Machine-learning estimates, not calculations

Task: estimate the surrogate HSE result for S on O's site next to Y on Hf's site in monoclinic HfO2 [P21/c].
Answer: binding energy (positive = bound) for E_F = E_v + E_g/2 0.21 eV